Machine-learning estimates, not calculations

P on Hf's site next to interstitial K in HfO2 [Pca21] was studied in ML-estimated HSE06, where its binding energy associated with P_Hf(-1) + K_i(+1) → P_Hf–K_i(0) equals 0.94 eV.